# Properties predicted by machine learning

Calculations on the (102) surface of Ba2CdSe3 (space group Pnma) with ML-DFT-r2SCAN yield a VBM depth below vacuum of 4.39 eV.
Calculations on the (211) surface of Ba2FeNbO6 (space group Fm-3m) with ML-r²SCAN+U yield a VBM depth below vacuum of 5.47 eV.
With ML-DFT-r2SCAN, we obtain for the (111) facet of Mg$_3$HfPN$_5$ (space group Fmmm) a VBM depth below vacuum of 4.00 eV.
Calculations on the (0001) facet of La$_2$O$_3$ (space group P$\bar{3}$m1) with ML-DFT-r2SCAN yield a VBM depth below vacuum of 5.64 eV.
With ML-DFT-r2SCAN, we obtain for the (100) surface of Cs2ZnHfO4 (space group I-4) a VBM depth below vacuum of 4.51 eV.
With ML-DFT-r2SCAN, we obtain for the (01$\bar{1}$1) facet of CeO$_2$ (space group P$\bar{3}$m1) a VBM depth below vacuum of 6.31 eV.
With ML-r²SCAN+rVV10, we obtain for the (001) facet of Ag$_2$DyYTe$_4$ (space group Cm) (remark: 4f levels left out) a VBM depth below vacuum of 5.13 eV.
With ML-DFT-r2SCAN, we obtain for the (10$\bar{2}$) facet of YSb$_3$O$_9$ (space group P2$_1$/m) a VBM depth below vacuum of 6.94 eV.
Calculations on the (0001) surface of CsNaZn2As2 (space group P-3m1) with ML-r²SCAN+rVV10 yield a VBM depth below vacuum of 1.27 eV.
With ML-DFT-r2SCAN, we obtain for the (110) facet of Zn$_4$Al$_6$O$_{13}$ (space group I$\bar{4}$3m) a VBM depth below vacuum of 6.58 eV.
Calculations on the (010) surface of Sr2ZnF6 (space group P21/c) with ML-DFT-r2SCAN yield a VBM depth below vacuum of 7.69 eV.
With ML-r²SCAN+rVV10, we obtain for the (010) facet of K$_6$ZnP$_2$Se (space group Iba2) a VBM depth below vacuum of 1.95 eV.
Calculations on the (1$\bar{1}$1) facet of Li$_7$CuSi$_4$O$_{12}$ (space group P1) with ML-DFT-r2SCAN yield a VBM depth below vacuum of 4.01 eV.
With ML-r²SCAN+rVV10, we obtain for the (11$\bar{2}$0) facet of KNbTe$_2$ (space group P6$_3$/mmc) a VBM depth below vacuum of 3.56 eV.
With ML-DFT-r2SCAN, we obtain for the (010) facet of SrBa$_3$Lu$_8$O$_{16}$ (space group Pmc2$_1$) a VBM depth below vacuum of 4.90 eV.
Calculations on the (11-20) surface of LiYZnAs2 (space group P3m1) with ML-r²SCAN+rVV10 yield a VBM depth below vacuum of 4.21 eV.
With ML-DFT-r2SCAN, we obtain for the (10$\bar{1}$) facet of HoZn$_2$InSi$_2$O$_{10}$ (space group C2) (remark: 4f levels left out) a VBM depth below vacuum of 6.72 eV.
Calculations on the (111) surface of Na8Ta2O9 (space group P-1) with ML-DFT-r2SCAN yield a VBM depth below vacuum of 3.86 eV.
Calculations on the (112) surface of TiSi2N4 (space group Pnma) with ML-r²SCAN+rVV10 yield a VBM depth below vacuum of 5.96 eV.
With ML-DFT-r2SCAN, we obtain for the (0001) facet of Na$_3$NbO$_4$ (space group P$\bar{3}$m1) a VBM depth below vacuum of 4.65 eV.
Calculations on the (01$\bar{1}$) facet of Cs$_2$WO$_4$ (space group P$\bar{1}$) with ML-r²SCAN+rVV10 yield a VBM depth below vacuum of 5.57 eV.
Calculations on the (010) surface of CaS (space group Cmmm) with ML-DFT-r2SCAN yield a VBM depth below vacuum of 4.93 eV.
Calculations on the (11$\bar{2}$0) facet of MgCa$_3$GeN$_4$ (space group P3m1) with ML-DFT-r2SCAN yield a VBM depth below vacuum of 2.90 eV.
With ML-DFT-r2SCAN, we obtain for the (20-1) surface of KPuBr4 (space group C2/m) a VBM depth below vacuum of 5.42 eV.